Values estimated by a neural network for possibly hypothetical materials (not calculations).

With ML-r²SCAN, we obtain for Sr4La6Ta4Zn6Ni15 (Cmmm) an Im ε_inter at ħω = 1.5 eV of 24.6.

With ML-r²SCAN, we obtain for Ac6Ta5Ga6NiMo7 (P3m1) an Im ε_inter at ħω = 1.5 eV of 30.4.

With ML-r²SCAN, we obtain for La2Rh5Au (Pbam) an Im ε_inter at ħω = 1.5 eV of 27.9.

With ML-r2SCAN+rVV10, we obtain for CuAu2GeF4 (Cm) an Im ε_inter at ħω = 1.5 eV of 1.58.

Calculations on FeTiAu (Cmcm) with ML-r²SCAN yield an Im ε_inter at ħω = 1.5 eV of 26.4.

Calculations on Zn12Al17 (I-43m) with ML-r²SCAN yield an Im ε_inter at ħω = 1.5 eV of 50.3.

Calculations on Y3Ag8 (C2/m) with ML-r²SCAN yield an Im ε_inter at ħω = 1.5 eV of 18.8.

Calculations on Ni3AgGe6 (R-3m) with ML-r²SCAN yield an Im ε_inter at ħω = 1.5 eV of 30.7.

With ML-r²SCAN, we obtain for Ba2NiZn4Ge3 (P-4m2) an Im ε_inter at ħω = 1.5 eV of 17.4.

With ML-r²SCAN, we obtain for Sr3Ca2Y4Mn2Al (Cmm2) an Im ε_inter at ħω = 1.5 eV of 18.0.

With ML-r²SCAN, we obtain for RhIn2 (Fm-3m) an Im ε_inter at ħω = 1.5 eV of 8.8.

Calculations on Sc2AgSn3 (Cm) with ML-r²SCAN yield an Im ε_inter at ħω = 1.5 eV of 29.8.